Estimates for ideal, clean interfaces

the Mo (110)/Mo-terminated A15-structured Mo3Si (001) interface was studied in estimated r2SCAN+rVV10 (remark: this method has passed no lab check, and failed one on pairs that react), where its work of separation equals 4.53 J m⁻².

Within estimated r2SCAN+rVV10, a film of FePt (100) on NdZn (110) is found to have a work of separation of 3.59 J m⁻².

the Be (0001)/γ-LiAlO2-structured LiAlO2 (100) interface was studied in estimated r2SCAN+rVV10 (remark: this method failed a lab check: a work of adhesion's change between two substrates), where its work of separation equals 0.45 J m⁻².

Within estimated r2SCAN+rVV10, a film of NdHg (110) on MnIr (110) is found to have a work of separation of 2.93 J m⁻².

a film of fcc Co (110) on ZrSi2 (001) was studied in estimated r2SCAN+rVV10, where its work of separation equals 4 J m⁻².

a film of Pt (100) on YbSi2 (11-21) was studied in estimated r2SCAN+rVV10, where its work of separation equals 4.91 J m⁻².

a film of MnAl (201) on Ta2B (211) was studied in estimated r2SCAN+rVV10, where its work of separation equals 3.89 J m⁻².

Within estimated r2SCAN+rVV10, a film of monoclinic MoO2 (100) on AgBr (110) (remark: this method failed a lab check: work of separation) is found to have a work of separation of 0.74 J m⁻².

Within estimated r2SCAN+rVV10, Pmn21 Cu2ZnSiS4(010) on Pmn21 AgCu2PS4(010) is found to have a work of separation of 0.77 J m⁻².

Within estimated r2SCAN+rVV10, a film of ZnSe (110) on TiNiSn (110) is found to have a work of separation of 2 J m⁻².

Within estimated r2SCAN+rVV10, Pm-3m LuPd(110) on Pnma Pt2Ge3(100) is found to have a work of separation of 2.99 J m⁻².

a film of WSi2 (001) on SiO2 (110) [I-42d] was studied in estimated r2SCAN+rVV10 (remark: this method failed a lab check: work of separation), where its work of separation equals 2 J m⁻².

the Sb (0001)/Si-terminated W5Si3-structured Mo5Si3 (110) interface was studied in estimated r2SCAN+rVV10 (remark: this method has passed no lab check, and failed one on pairs that react), where its work of separation equals 0.97 J m⁻².

Within estimated r2SCAN+rVV10, a film of VP (10-10) on TbHg (110) is found to have a work of separation of 2.32 J m⁻².

the Mo (110)/Sr-terminated orthorhombic perovskite-structured SrSnO3 (010) interface was studied in estimated r2SCAN+rVV10 (remark: this method failed a lab check: a work of adhesion's change between two substrates), where its work of separation equals 1.25 J m⁻².

Pcca BiGaO3(100) on F-43m BeS(110) was studied in estimated r2SCAN+rVV10, where its work of separation equals 1.13 J m⁻².

a film of ZrGe2 (010) on MoC (10-10) was studied in estimated r2SCAN+rVV10, where its work of separation equals 3.64 J m⁻².

a film of NiSb (10-10) on ZrPtGe (101) was studied in estimated r2SCAN+rVV10, where its work of separation equals 2.38 J m⁻².

Within estimated r2SCAN+rVV10, F-43m InSb(110) on R-3m RbDyO2(10-11) is found to have a work of separation of 0.79 J m⁻².

Within estimated r2SCAN+rVV10, a film of Au (111) on CrO2 (100) is found to have a work of separation of 0.96 J m⁻².

Within estimated r2SCAN+rVV10, a film of Ca2Al2O5 (010) on YAlO3 (001) is found to have a work of separation of 3.04 J m⁻².

a film of Co2MnAl (100) on Ru5Si3 (100) was studied in estimated r2SCAN+rVV10, where its work of separation equals 4.65 J m⁻².

the Zr (0001)/cubic perovskite-structured KMgF3 (110) interface was studied in estimated r2SCAN+rVV10 (remark: this method failed a lab check: a work of adhesion's change between two substrates), where its work of separation equals 0.96 J m⁻².

Within estimated r2SCAN+rVV10, a film of LaGa2 (10-11) on ZrPtGe (100) is found to have a work of separation of 2.4 J m⁻².

a film of PdTe (10-10) on NdB6 (111) was studied in estimated r2SCAN+rVV10, where its work of separation equals 0.82 J m⁻².

Within estimated r2SCAN+rVV10, a film of V2MoO8 (010) on BaCu2Se2 (100) is found to have a work of separation of 1.32 J m⁻².

Cmcm ZrSi(111) on Fm-3m Cu(111) was studied in estimated r2SCAN+rVV10, where its work of separation equals 2.8 J m⁻².

Within estimated r2SCAN+rVV10, a film of YPd3 (111) on PdCoO2 (0001) is found to have a work of separation of 4.27 J m⁻².

Within estimated r2SCAN+rVV10, a film of Co2MnSn (111) on Ni3P (110) is found to have a work of separation of 3.8 J m⁻².

Within estimated r2SCAN+rVV10, the Zr (0001)/B-type pentoxide-structured Ta2O5 (110) interface (remark: this method failed a lab check: a work of adhesion's change between two substrates) is found to have a work of separation of 2.53 J m⁻².

Within estimated r2SCAN+rVV10, P21/m Nb2Se3(10-1) on Fm-3m RbBr(100) (remark: this method failed a lab check: work of separation) is found to have a work of separation of 0.29 J m⁻².

Within estimated r2SCAN+rVV10, Cmc21 MoP2(111) on P21/m Nb2Se3(10-1) is found to have a work of separation of 0.7 J m⁻².